Estimates for ideal, clean interfaces

ML-r2SCAN+rVV10 predicts that the cadmium(0001) (P6$_{3}$/mmc)/tetraindium tritelluride (010) (Pnnm) interface (remark: this method failed a lab check: work of separation) has a work of separation W$_{sep}$ of 0.3 J m-2.

ML-r2SCAN+rVV10 predicts that the V$_{2}$GaC(0001) (P6$_{3}$/mmc)/pentaniobium trisilicide (101) (I4/mcm) interface has a work of separation W$_{sep}$ of 4.94 J m-2.

ML-r2SCAN+rVV10 predicts that the silver copper sulfide (001) (Cmcm)/BaCu$_{2}$O$_{2}$(112) (I4$_{1}$/amd) interface has a work of separation W$_{sep}$ of 1.29 J m-2.

ML-r2SCAN+rVV10 predicts that the radium(110) (Im$\bar{3}$m)/ZrMo$_{2}$(110) (Fd$\bar{3}$m) interface has a work of separation W$_{sep}$ of 1.67 J m-2.

ML-r2SCAN+rVV10 predicts that P6/mmm YB2(10-11) on Fm-3m KBr(110) (remark: this method failed a lab check: work of separation) has a work of separation W$_{sep}$ of 0.59 J m-2.

ML-r2SCAN+rVV10 gives the lanthanum tristannide (100) (Pm$\bar{3}$m)/iridium oxide (110) (P4$_{2}$/mnm) interface a work of separation W$_{sep}$ of 3.22 J m-2.

ML-r2SCAN+rVV10 gives the LaCu$_{2}$(0001) (P6/mmm)/Ag$_{3}$Sn(001) (Pmmn) interface a work of separation W$_{sep}$ of 2.02 J m-2.

ML-r2SCAN+rVV10 predicts that the Zr$_{2}$Se(010) (Pnnm)/titanium ditelluride (0001) (P$\bar{3}$m1) interface has a work of separation W$_{sep}$ of 1.55 J m-2.